All values below are estimates from a machine-learned model of what the named method would give, not calculations or measurements. Some random noise has been added.

Next is CoSi2(110) (fluorite structure) coated with In(101), with H at a coverage of 1.10 ML at the boundary (remark: not checked against measurements), where surrogate r2SCAN puts the relaxed adhesion energy (work per area to split the interface, minimized over which surface keeps the impurity) at 0.3 J/m².
The surrogate r2SCAN result for the relaxed adhesion energy (work per area to split the interface, minimized over which surface keeps the impurity) of Ru(0001)/RuO2(101) (rutile structure) with 9.3 Si atoms per square nanometre between film and substrate (remark: not checked against measurements) is 3.15 J/m2.
For a defect pair in germanium with a substitutional Ba atom next to interstitial Cl, surrogate HSE06 gives the binding energy (neutral pair relative to its separate neutral parts, positive if bound) as 1.9 eV.
Turning to an interface between Ca5Ge3 (relaxed from COD 1525750) and Si(110) containing the Fe_i defect (remark: an idealized interface), the surrogate r2SCAN interfacial dopant segregation energy amounts to -1.7 eV.
The surrogate r2SCAN+rVV10 prediction for the film-substrate work of separation (including relaxation, with the impurity remaining on the surface where it is more stable) of the TiAl(101)/Ti-ended 211 MAX-type Ti2SnC(0001) interface after the addition of a sheet density of 4.3e14 O atoms per cm² (remark: this method has passed no lab check, and failed one on pairs that react) is 3.14 J/m².
What does surrogate HSE06 give for the attachment energy (one extra neutral interstitial joining a neutral cluster, positive if bound) of one Na atom in an interstitial position attached to a single Te2V defect in Ge (Fd-3m)? 1.6 eV.
The surrogate HSE06 prediction for the binding energy of the vanadium-on-Ge substitution and the Cr interstitial side by side in SiGe (remark: all defects neutral) is 2.07 eV.
With exchange and correlation described by surrogate r2SCAN+rVV10, the relaxed separation work (lower of the values for leaving the impurity on the film or on the substrate) for an interface holding O impurities at 1.1e15 cm⁻² between Ni(111) and BaF2(111) (fluorite structure) (remark: this method failed a lab check: a work of adhesion's change between two substrates) is about 0.5 J/m².
Within the surrogate r2SCAN approximation, the bulk-to-interface segregation energy for substitutional N on the Si site at the interface between Mg and Si(111) (remark: an idealized interface) takes the value -2.58 eV.
The neutral-state binding energy for the first-neighbour pair formed by Mn on the Si sublattice and substitutional P on the Si site in silicon, according to surrogate HSE06, is 2.6 eV.
Here the defect binding energy (pair and separate parts all uncharged, positive means bound) for a defect pair in Ge (Fd-3m) with Ti on the Ge sublattice next to the vanadium interstitial is given by surrogate HSE06 as 1.4 eV.
